Estimates for ideal, clean interfaces

| Formula | Method | Remark | Work of separation [J/m²] |
|---|---|---|---|
| BaSnF₆(011̄2)/Ba₄Sb₂O(001) interface | ML-predicted r2SCAN+rVV10 | - | 0.5 |
| Ni(001) on Ta-ended Ta2N(10−11) (ε-Fe2N structure) | ML-predicted r2SCAN+rVV10 | this method has passed no lab check, and failed one on pairs that react | 5.2 |
| Sb(011̄5)/TiAl(101) interface | ML-predicted r2SCAN+rVV10 | - | 1.7 |
| P4/mmm TaRu(101) on P63/mmc Dy(0001) | ML-predicted r2SCAN+rVV10 | - | 3.5 |
| Bi₂Ir₂O₇(100)/Co₂Si(100) interface | ML-predicted r2SCAN+rVV10 | - | 2.9 |
| ZnTiO₃(0001)/AlSb(111)B interface | ML-predicted r2SCAN+rVV10 | - | 1.7 |
| Pm-3m SrHg(110) on R-3m Ti5Al2C3(0001) | ML-predicted r2SCAN+rVV10 | - | 2.1 |
| PbTe(110)/Ca₄Bi₂O(001) interface | ML-predicted r2SCAN+rVV10 | - | 0.5 |